Machine-learning estimates for possibly hypothetical materials.

| Compound | Space group | Functional | Static k value |
|---|---|---|---|
| tetragonal Sc2Ba3O5Te | P4/mmm | ML-r2SCAN | 22 |
| orthorhombic TaLi3Te2S2 | Cmm2 | ML-r2SCAN and r2SCAN+rVV10 | 5.2 |
| Sr3PrCuS3O14 | C2 | ML-HSE06 | 10 |
| orthorhombic LiNaK2Te2 | Ibam | ML-r2SCAN and r2SCAN+rVV10 | 7 |
| trigonal MgAg2SrP2O8 | P-3 | ML-r2SCAN | 13 |
| orthorhombic Pt6Ni3Tl2O16 | Cmce | ML-PBEsol+U | 12 |
| Ca2ZnO3 | P-3m1 | ML-r2SCAN0 | 21 |
| cubic Cr3Mn2BaF15 | Pn-3m | ML-r2SCAN+U, with HSE06's ε∞ | 7 |
| Cd2CaSi4Fe2O14 | I-42m | ML-r2SCAN | 10 |
| Ho2MgHfO6 | P21/c | ML-r2SCAN | 22 |
| orthorhombic Sr4Sb2S | Cmce | ML-r2SCAN and r2SCAN+rVV10 | 19 |
| Nd3FeO6 | Cmc21 | ML-r2SCAN, with HSE06's ε∞ | 15 |